These calculated values have been blurred a little, so none is exact.

Density functional theory with approximate r2SCAN (VASP, relaxed) puts the change in electron Schottky barrier height for sample 12 of the contact of amorphous Ti₀.₅₀Si₀.₅₀ on silicon with Si replaced by In at plane 2, site 1 (4 Si neighbours) at about 0.10 eV.
[approximate HSE06 (VASP, unrelaxed, k points: 2)] The change in electron Schottky barrier height for the S dopant occupying Si site 1 in the amorphous Ti₀.₅₀Si₀.₅₀ contact film on Si (wide sample 9, neighboring atoms: 2 Ti and 2 Si) is about -0.14 eV.
Entry for Al for Si in plane 2 (site 2, with 2 Ge and 2 Si as neighbours) at a contact of amorphous Ti0.50(Si,Ge)0.50 on Si0.5Ge0.5, sample 3: approximate HSE06 + spin-orbit coupling change in electron Schottky barrier height = about 0.27 eV.
Note that the approximate r2SCAN (VASP, relaxed, k points: 6) change in electron Schottky barrier height for sample 21 of the contact of amorphous Ti₀.₅₀Si₀.₅₀ on silicon with Si replaced by B at plane 3, site 1 (4 Si neighbours) is 0.51 eV.
Property: change in electron Schottky barrier height; system: Sb for Si in plane 2 (site 3, with 2 Ti and 4 Si as neighbours) at a contact of amorphous Ti0.50Si0.50 on Si, sample 14; approximate r2SCAN (VASP, relaxed, force limit: 0.01, spin orbit: False) value: -0.16 eV.
What does approximate r2SCAN (VASP, relaxed, k points: 4) give for the change in electron Schottky barrier height of sample 14 of the contact of amorphous Ti₀.₅₀Si₀.₅₀ on silicon with Si replaced by Al at plane 4, site 1 (4 Si neighbours)? about 0.5 eV.
In approximate r2SCAN (VASP, relaxed), the change in electron Schottky barrier height associated with Ga for Si in plane 3 (site 4, with 4 Si as neighbours) at a contact of amorphous Co0.50Si0.50 on Si, sample 3 is about 0.52 eV.
With approximate r2SCAN (VASP, relaxed, k points: 4), the change in electron Schottky barrier height for the Si₀.₅Ge₀.₅/amorphous Ti₀.₆₂(Si,Ge)0.38 interface (sample 1) with As in place of Si at site 2 of layer 4 (neighboring atoms: 2 Ge and 2 Si) is about -0.5 eV.
The approximate HSE06 + spin-orbit coupling data give the change in electron Schottky barrier height for the sulfur impurity occupying germanium site 5 in plane 4, surrounded by 1 Ge and 3 Si, at an amorphous Ti₀.₅₀(Si,Ge)0.50 contact on Si₀.₅Ge₀.₅ (wide sample 3) as about -0.3 eV.
With the approximate HSE06 + spin-orbit coupling functional, the change in electron Schottky barrier height for sample 4 of the a-Ti₀.₃₃(Si,Ge)0.67/Si₀.₅Ge₀.₅ contact stack with B in place of Si in the amorphous layer (site 7, coordination shell of 4 Ti, 2 Ge and 2 Si) works out to 0.06 eV.
Within approximate r2SCAN (VASP, relaxed), the change in electron Schottky barrier height for sample 5 of the contact of amorphous Ti₀.₅₀Si₀.₅₀ on silicon with Si replaced by B at plane 5, site 1 (4 Si neighbours) comes to about 0.8 eV.
We report the approximate r2SCAN (VASP, relaxed) change in electron Schottky barrier height for substitutional B on Si site 3 (1 Ti and 4 Si neighbors) in layer 1 of the a-Ti₀.₃₃Si₀.₆₇/Si interface (sample 3) as about 0.32 eV.
